Estimates for ideal, clean interfaces

When F-43m ZnSe(111)B on P63/mmc CaIn2P2(0001) is calculated with estimated r2SCAN+rVV10, the work of separation is 1.07 J m⁻². We ran estimated r2SCAN+rVV10 on Cmcm YGe3(001) on Pm-3m LaSn3(110) and found that its work of separation is 1.33 J m⁻². When MoP(10-11) deposited on SeO2(100) is calculated with estimated r2SCAN+rVV10 (remark: this method failed a lab check: work of separation), the work of separation is 1.27 J m⁻². When Rh(100) deposited on Ag3PO4(100) is calculated with estimated r2SCAN+rVV10 (remark: this method failed a lab check: work of separation), the work of separation is 2.22 J m⁻². We ran estimated r2SCAN+rVV10 on TaMoN(001) deposited on Ag2GeS3(010) (remark: this method failed a lab check: work of separation) and found that its work of separation is 1.59 J m⁻². We ran estimated r2SCAN+rVV10 on Fe(110) deposited on PdSi(101) and found that its work of separation is 3.69 J m⁻². We ran estimated r2SCAN+rVV10 on InSb(110) deposited on cubic PbTiO3(110) and found that its work of separation is 0.64 J m⁻². When CoSi2(110) deposited on Cs(110) is calculated with estimated r2SCAN+rVV10, the work of separation is 1.17 J m⁻². We ran estimated r2SCAN+rVV10 on P63/mmc Sr(10-10) on C2221 Y3TaO7(110) (remark: this method failed a lab check: work of separation) and found that its work of separation is 1.01 J m⁻². When VNi3(001) deposited on YbSi2(11-21) is calculated with estimated r2SCAN+rVV10, the work of separation is 3.51 J m⁻². When Fm-3m PbTe(100) on P-421m BaSe3(001) is calculated with estimated r2SCAN+rVV10, the work of separation is 0.34 J m⁻². When TaC(100) deposited on V5Si3(100) is calculated with estimated r2SCAN+rVV10, the work of separation is 3.26 J m⁻². We ran estimated r2SCAN+rVV10 on CuZn(110) on V-ended V2AlC(0001) (211 MAX structure) (remark: this method has passed no lab check, and failed one on pairs that react) and found that its work of separation is 4.09 J m⁻². When AuSn4(001) deposited on Sr(0001) is calculated with estimated r2SCAN+rVV10, the work of separation is 1.69 J m⁻². When YPt2(110) deposited on BaPd(010) is calculated with estimated r2SCAN+rVV10, the work of separation is 2 J m⁻². We ran estimated r2SCAN+rVV10 on BaAgSb(10-12) deposited on MgV2O6(001) and found that its work of separation is 1.08 J m⁻². When In(101) deposited on TlInSe2(110) is calculated with estimated r2SCAN+rVV10 (remark: this method failed a lab check: work of separation), the work of separation is 0.65 J m⁻². When TaN(10-10) [P-6m2] deposited on ScAlN2(010) [wurtzite (10-10)] is calculated with estimated r2SCAN+rVV10 (remark: this method failed a lab check: work of separation), the work of separation is 2.42 J m⁻². When MoP2(010) deposited on LaSe(100) is calculated with estimated r2SCAN+rVV10, the work of separation is 1.7 J m⁻². We ran estimated r2SCAN+rVV10 on R-3m SnSb2Te4(0001) on R-3m LaCuO2(11-20) and found that its work of separation is 0.43 J m⁻². We ran estimated r2SCAN+rVV10 on AlB2(10-11) deposited on CuAl2(110) and found that its work of separation is 2.08 J m⁻². We ran estimated r2SCAN+rVV10 on BeO(11-20) deposited on BaS3(100) and found that its work of separation is 0.35 J m⁻². We ran estimated r2SCAN+rVV10 on Fdd2 Ba3P4(010) on Pmc21 AlGaN2(010) [wurtzite (10-10)] and found that its work of separation is 1.02 J m⁻². When anti-anatase-type Mo2N(101) with an In(101) overlayer is calculated with estimated r2SCAN+rVV10 (remark: this method has passed no lab check, and failed one on pairs that react), the work of separation is 2.19 J m⁻². We ran estimated r2SCAN+rVV10 on Pb(100) deposited on cubic CuI(110) (remark: this method failed a lab check: work of separation) and found that its work of separation is 0.31 J m⁻². We ran estimated r2SCAN+rVV10 on KNdS2(10-14) deposited on GaSb(100) and found that its work of separation is 0.66 J m⁻². We ran estimated r2SCAN+rVV10 on Nb5N6(10-10) deposited on PrHg(100) and found that its work of separation is 3.67 J m⁻². We ran estimated r2SCAN+rVV10 on NdNbO4(22-1) deposited on Bi4O7(010) and found that its work of separation is 0.77 J m⁻². When FeCo(110) deposited on YGe(010) is calculated with estimated r2SCAN+rVV10, the work of separation is 3.14 J m⁻². We ran estimated r2SCAN+rVV10 on TmAu(111) deposited on YCu5(0001) and found that its work of separation is 2.97 J m⁻². When ScSb(100) deposited on Sr4As2O(001) is calculated with estimated r2SCAN+rVV10 (remark: this method failed a lab check: work of separation), the work of separation is 0.62 J m⁻². We ran estimated r2SCAN+rVV10 on VIr3(110) deposited on BeSe(110) (remark: this method failed a lab check: work of separation) and found that its work of separation is 2.09 J m⁻².